Machine-learning estimates for materials that may not exist (not first-principles results).

At the ML-HSEsol level, Al₃ZnP₃O (space group Pmn2₁) shows a static dielectric constant of 10.1.
At the ML-r²SCAN level, the (001) InPtSr₂ surface (space group P2₁/m) shows a WF of 2.26 eV.
According to ML-r²SCAN, a-SiO₂/a-HfO₂ (oxide layer: 75% Lu + 25% Tc) (remark: a learned potential made the glass; this method failed a lab check; the HfO2 is largely crystalline) has a threshold-voltage change (ΔVTH) of -0.218 V.
According to ML-r²SCAN, the (111) Sc₄Lu₂SiS₅ surface (space group C2/m) has a surface energy per unit area of 0.86 J/m².
At the ML-r²SCAN level, the (401) Ta₂NiCo₂O₈ surface (space group C2/m) shows a surface energy per unit area of 0.96 J/m².
At the ML-r²SCAN level, Au₂S (space group Pn3̄m) shows a high-frequency dielectric constant of 6.40.
At the ML-r2SCAN+rVV10 level, the MoB₂(101̄4) [R3̄m]/Na₃AgO₂(001) [Ibam] interface (remark: this method failed a lab check) shows an ideal work of separation of 1.23 J/m².
According to ML-r2SCAN+rVV10 with HSE06 band edges, the Lu₂SiO₅(201̄) [C2/c]/SrMg₂Bi₂(0001) [P3̄m1] interface has an Ev(film) - Ev(substrate) of -4.82 eV.
According to ML-r²SCAN, the (100) CaAs₂ surface (space group Pnnm) has a surface energy per unit area of 0.53 J/m².
At the ML-r²SCAN level, SrSnAl₂O₆ (space group R3̄) shows an average linear thermal expansivity at room temperature of 6.1 ppm/°C.
At the ML model of a dielectric-dependent hybrid + SOC level, the PbHfO₃/BiYO₃ heterojunction, pseudomorphic on LaScO₃(001) (remark: this method failed a lab check) shows an Ev(first layer) - Ev(second layer) of -0.30 eV.
According to ML-r2SCAN with HSE06's shift, non-crystalline Si-doped Nb₂O₅ (20 cation % Si) (remark: a learned potential made the glass; this method failed a lab check) has a predicted Eg (Tauc) of 4.27 eV.